ML-DFT-r2SCAN predicts that the dilute limit of Ag doping in Y in #225 has a heat of solution from its element of -0.1 eV.
ML-r²SCAN+rVV10 predicts that KThAsSe in R3m has a mean linear thermal expansion at 300 K of 13 ppm/K.
ML-r²SCAN+rVV10 predicts that Ca3Te2S in #15 has a mean lattice thermal conductivity with one isotope of each element at 300 K by the Boltzmann equation in r2SCAN of 3.2 W/(m K).
ML-r²SCAN+rVV10 with HSE06 band edges predicts that I4/mmm TiAl3(112) on Imma MgB7(001) (remark: this method failed a lab check) has an electron barrier of 0.7 eV.
ML-r²SCAN+rVV10 gives melt-quenched amorphous Si0.42Zr0.23Al0.2B0.15O0.84N0.66 (remark: a learned potential made the glass) a formation energy of -2.2 eV/atom.
ML-DFT-r2SCAN gives Sc2Zn15Ga2 in #166 a predicted band gap of 0.0 eV.
ML-DFT-r2SCAN gives AgHg2AlS4 in P-1 an electronic permittivity by r2SCAN of 6.8.
ML-r²SCAN+rVV10 predicts that the (001) face of Ruddlesden-Popper Ba4Zr3S10 in #139 has an ionization potential of 4.4 eV.
ML-r²SCAN+rVV10 gives Cd2Zn2Te3Se in #5 a mean lattice thermal conductivity with one isotope of each element at 300 K by the Boltzmann equation in r2SCAN of 5 W/(m K).
ML-DFT-r2SCAN gives V(Pt)⁰ in Y2Pt3Ge5 in #72 (Pt-rich) a defect formation energy of 1.6 eV.
ML-r²SCAN+rVV10 predicts that melt-quenched amorphous CaO–La2O3 (76.5 mol% CaO, 23.5 mol% La2O3) (remark: a learned potential made the glass) has a density of 4.4 g/cm³.
ML-RPBE predicts that the (100) face of OsCo2Ca3 in #123 has an adsorption energy of OH by RPBE of -1.9 eV.
ML-DFT-r2SCAN predicts that Fe4Ga23 in #194 (remark: without LO-TO splitting) has a top optical phonon of 300 cm⁻¹.
an ML model of the study of adsorption in HSE06 (starting from r²SCAN's structures) gives the (101) face of BaZn9Sn4 in #140 an adsorption energy of CO by HSE06 of -0.4 eV.
ML-r²SCAN+U gives Ca2MnLaO6 in P21/c a bulk modulus of 129 GPa.
ML-DFT-r2SCAN predicts that TiNb2Al2 in #127 has a plasma frequency of 3.5 eV.
ML-DFT-r2SCAN gives La6Ag8P9Pt4 in #119 a predicted band gap of 0.0 eV.
ML-DFT-r2SCAN gives Cr3RuRh2 in #123 a predicted band gap of 0.0 eV.
ML-DFT-HSE06 gives InBi6BPb4O22 in #5 an electronic permittivity of 5.8.
ML-DFT-r2SCAN gives a dilute Zr solute in Ir in P63/mmc a heat of solution from its element of -2.3 eV.
ML-DFT-r2SCAN gives Mg3Ti6V9Pt2I16 in C2 a shear modulus of 11 GPa.
ML-DFT-r2SCAN predicts that the (111) surface of Rb4SeO5 in Pban (from the bulk band edges) has an ionization potential of 3.1 eV.
ML-r²SCAN+rVV10 predicts that RaGe2Bi in #187 has a predicted band gap of 0.0 eV.
ML-DFT-r2SCAN predicts that V(O)⁰ in Ge2ON2 in #51 (O-rich) has a defect formation energy of 3.3 eV.
ML-DFT-r2SCAN predicts that Co2MnO5 in #2 has a predicted band gap of 0.6 eV.
an ML model of a dielectric-dependent hybrid + spin-orbit coupling predicts that the β-(AlxGa1−x)2O3 (x = 0.75)/β-Al0.5In0.25Ga1.25O3 interface, strained to β-Ga2O3 (−201) (remark: this method failed a lab check) has a hole barrier from the first layer into the second of -0.5 eV.
ML-r²SCAN+rVV10 gives the MgAl2O4(100) [Fd-3m]/InSe(0001) [R3m] interface (remark: this method failed a lab check) a work of separation of 0.4 J/m².
ML-DFT-r2SCAN gives a-Fe86Nb14 (remark: a learned potential made the glass) a density of 7.9 g/cm³.
ML-DFT-HSE06 predicts that amorphous Sb56Ti44 oxynitride with 20% N (remark: a learned potential made the glass) has a predicted gap with tail states of 2.9 eV.
ML-r²SCAN+rVV10 predicts that the YPO4(100) [I4_1/amd]/C(111) [Fd-3m] interface (remark: this method failed a lab check) has a work of separation of 1.6 J/m².
ML-r²SCAN+rVV10 with HSE06 band edges predicts that the MgSiN2(120) [Pna2_1]/Si3N4(10-10) [P31c] heterojunction has a valence offset (film less substrate) of -0.1 eV.
ML-r²SCAN+rVV10 predicts that melt-quenched amorphous P2O5-Ta2O5 (molar ratio 62:38) (remark: a learned potential made the glass) has a density of 4.5 g/cm³.